According to ML-r2SCAN+rVV10, Pt(111) on Zr-ended Zr2SnC(0001) (211 MAX structure) (remark: this method failed a lab check) has a work of separation of 5.87 J/m².
At the ML-DFT-HSE06 level, AgGa3S4Te in #1 shows a predicted band gap of 2.60 eV.
According to ML-DFT-r2SCAN, a V_S[0] center in CaGeS in #194 (S-rich) has a formation energy of 3.45 eV.
According to ML-r2SCAN+rVV10, Al2As3Rb3 in #11 has a hole mass of 1.30 m_e.
At the ML-r2SCAN+rVV10 level, a PrH2(111)/MoSe2(0001) junction (remark: this method failed a lab check) shows a work of separation of 0.79 J/m².
At the ML-r2SCAN+rVV10 level, Sr3Ce2ZrP6 in C2/m shows a predicted band gap of 0.58 eV.
According to ML-r2SCAN with HSE06 band edges, Ag on Mg's site in MgSeO4 in Pnma (remark: further charges may be stable) has a transition level above valence band (+1/0) of 1.19 eV.
At the ML-DFT-r2SCAN level, AlMnO4 in #65 shows a shear modulus of 125 GPa.